Estimated by a model fitted to DFT

cuprous oxide (110) grown on lanthanum oxyfluoride (100) was studied in ML-predicted r²SCAN+rVV10, where its W_sep equals 1.81 J m-2.

Within ML-predicted r²SCAN+rVV10, Ti3Ge(101) grown on monoclinic molybdenum dioxide (10-1) is found to have a W_sep of 3.82 J m-2.

the cobalt(0001)/Ca-terminated calcium titanate (010) interface was studied in ML-predicted r²SCAN+rVV10 (remark: this method failed a lab check: a work of adhesion's change between two substrates), where its W_sep equals 1.17 J m-2.

Nb3Au(110) grown on Mg3Nb6O11(11-20) was studied in ML-predicted r²SCAN+rVV10 (remark: this method failed a lab check: work of separation), where its W_sep equals 3.07 J m-2.

Within ML-predicted r²SCAN+rVV10, Nb3S4(10-10) grown on diiridium phosphide (110) is found to have a W_sep of 2.14 J m-2.

Within ML-predicted r²SCAN+rVV10, Fm-3m Rh(100) on R-3m RbNdS2(10-11) (remark: this method failed a lab check: work of separation) is found to have a W_sep of 1.34 J m-2.

Within ML-predicted r²SCAN+rVV10, chromium(110) grown on Ta3B2(111) is found to have a W_sep of 4.48 J m-2.

ScRh3(100) grown on PtCoO2(0001) was studied in ML-predicted r²SCAN+rVV10, where its W_sep equals 5.83 J m-2.

Pm-3n Mo3Ga(110) on Fm-3m NaBr(100) was studied in ML-predicted r²SCAN+rVV10 (remark: this method failed a lab check: work of separation), where its W_sep equals 0.98 J m-2.

zirconium disilicide (021) grown on V3B2(100) was studied in ML-predicted r²SCAN+rVV10, where its W_sep equals 4.1 J m-2.

Within ML-predicted r²SCAN+rVV10, the antimony(0001)/calcium titanate (001) interface (remark: this method failed a lab check: a work of adhesion's change between two substrates) is found to have a W_sep of 0.34 J m-2.

nickel antimonide (10-10) grown on PdCoO2(01-12) was studied in ML-predicted r²SCAN+rVV10, where its W_sep equals 1.13 J m-2.

vanadium dihydride (110) grown on Ni2In3(10-10) was studied in ML-predicted r²SCAN+rVV10, where its W_sep equals 2.47 J m-2.

Within ML-predicted r²SCAN+rVV10, cadmium tin arsenide (100) grown on calcium selenide (100) is found to have a W_sep of 0.32 J m-2.

Within ML-predicted r²SCAN+rVV10, tantalum phosphide (101) grown on cubic germanium telluride (100) (remark: this method failed a lab check: work of separation) is found to have a W_sep of 1.71 J m-2.

the strontium(001)/aluminum nitride (10−10) interface was studied in ML-predicted r²SCAN+rVV10 (remark: this method failed its lab check), where its W_sep equals 1.42 J m-2.

silver aluminum telluride (101) grown on sodium iodide (110) was studied in ML-predicted r²SCAN+rVV10, where its W_sep equals 0.31 J m-2.

Within ML-predicted r²SCAN+rVV10, the tungsten(110)/potassium bromide (001) interface (remark: this method failed a lab check: a work of adhesion's change between two substrates) is found to have a W_sep of 0.52 J m-2.

hexagonal gallium nitride (10-10) grown on yttrium orthovanadate (110) was studied in ML-predicted r²SCAN+rVV10, where its W_sep equals 1.31 J m-2.

Within ML-predicted r²SCAN+rVV10, P63/mcm Zr5Si3(10-10) on Fddd Ag2SO4(011) (remark: this method failed a lab check: work of separation) is found to have a W_sep of 2.8 J m-2.

Within ML-predicted r²SCAN+rVV10, Pm-3m LaCd(100) on Pa-3 SrN2O6(100) (remark: this method failed a lab check: work of separation) is found to have a W_sep of 5.92 J m-2.

Within ML-predicted r²SCAN+rVV10, Cmcm Hf3AlN(001) on I41md NbP(001) is found to have a W_sep of 3.64 J m-2.

Within ML-predicted r²SCAN+rVV10, the gallium(010)/tellurium dioxide (101) interface (remark: this method failed a lab check: a work of adhesion's change between two substrates) is found to have a W_sep of 0.63 J m-2.

P-3m1 MgBe2N2(0001) on F-43m AlP(111)A was studied in ML-predicted r²SCAN+rVV10, where its W_sep equals 0.67 J m-2.

Within ML-predicted r²SCAN+rVV10, platinum manganese (110) grown on Ba4Ta2O9(0001) (remark: this method failed a lab check: work of separation) is found to have a W_sep of 0.59 J m-2.

silver(110) grown on aluminum nitride (0001)A was studied in ML-predicted r²SCAN+rVV10 (remark: this method failed a lab check: work of separation), where its W_sep equals 1.41 J m-2.

Within ML-predicted r²SCAN+rVV10, tin(110) grown on sodium yttrium sulfide (10-14) (remark: this method failed a lab check: work of separation) is found to have a W_sep of 0.48 J m-2.

aluminum(100) grown on YAg(111) was studied in ML-predicted r²SCAN+rVV10, where its W_sep equals 2.27 J m-2.

Within ML-predicted r²SCAN+rVV10, copper dialuminide (110) grown on MgAg(110) is found to have a W_sep of 1.98 J m-2.

Within ML-predicted r²SCAN+rVV10, Cmcm ZrSi2(010) on P42/mnm MoO2(100) is found to have a W_sep of 2.42 J m-2.

yttrium oxyorthogermanate (10-1) grown on barium hexafluoronickelate(IV) (11-20) was studied in ML-predicted r²SCAN+rVV10, where its W_sep equals 0.92 J m-2.

Within ML-predicted r²SCAN+rVV10, the cerium(111)/yttrium disilicate (111) interface (remark: this method failed a lab check: a work of adhesion's change between two substrates) is found to have a W_sep of 1.51 J m-2.